ML-HSE06 gives the P vacancy in MgIn$_2$SnP$_4$ (I$\bar{4}$2m, No. 121) (remark: further charges may be stable) a (0/1-) charge transition level above the VBM of 1.21 eV. ML-r2SCAN+rVV10 with HSE06 band edges gives a N atom occupying a S lattice site in SnS$_2$ (P6$_3$mc, No. 186) (remark: further charges may be stable) a (0/1-) charge transition level above the VBM of 1.37 eV. ML-r2SCAN+rVV10 gives K5Be2H15Pd3 (P-1) a K$_0$ of 17.8 GPa. ML-r2SCAN+rVV10 with HSE06 band edges gives R-3 MgTiO3(0001) on P63mc CdSe(10-10) a barrier height for holes going from the film to the substrate of -1.93 eV. an ML model of the study of a defect (r2SCAN, against HSE06's band edges, with one trapped carrier's self-interaction removed) gives a Mg atom occupying an Y lattice site in YOF (P4/nmm, No. 129) (remark: further charges may be stable) a defect formation energy at mid-gap under the most favorable growth conditions of 0.26 eV. ML-r²SCAN predicts that the (10-13) surface of Ba3NiZr2O8 (P-3m1) has an ionization potential of 4.17 eV. ML-r2SCAN with HSE06 band edges gives a Ba interstitial in Ba$_5$Ga$_6$O$_{14}$ (Cmc2$_1$, No. 36) (Δμ at the growth limit of lowest defect ΔH$_f$) (remark: further charges may be stable) a formation energy with the Fermi level at midgap of 0.95 eV. ML-HSE06 predicts that the (101) Sr$_3$CeS$_7$ surface (Imm2, No. 44) (from the bulk band edges) has an ionization potential of 5.33 eV. ML-r2SCAN+rVV10 predicts that Ba2Mg3Ge6Se17S4 (C2221) has a ΔE$_f$ of -0.81 eV per atom. ML-r2SCAN with HSE06's shift predicts that amorphous Si58Mg34Pd8 oxide (remark: a learned potential made the glass; this method failed a lab check) has a predicted E$_{Tauc}$ of 4.53 eV. ML-r2SCAN+rVV10 gives Rb$_2$CaCd$_2$S$_4$ (P$\bar{1}$, No. 2) a predicted energy band gap of 2.44 eV. ML-r²SCAN gives the (311) Ca$_5$Hf$_3$Al$_7$Ir$_{10}$ surface (Fmmm, No. 69) an E$_{vac}$ − E$_F$ of 3.69 eV. ML-HSE06 predicts that BaLaNb2O7 (Imma) has a predicted energy band gap of 0.00 eV. ML-r2SCAN+rVV10 gives the (101) CsNiPaTe$_3$ surface (P2$_1$/m, No. 11) an E$_{vac}$ − E$_F$ of 3.75 eV. ML-r2SCAN with HSE06 band edges predicts that the ZrGe/InGaAs$_2$ (001) interface (remark: this method failed a lab check) has an E$_c$ − E$_F$ at the interface of -0.12 eV. ML-r²SCAN gives Hf$_6$CuN$_5$ (C2/m, No. 12) a resistivity ρ at 300 K of 54 μΩ cm.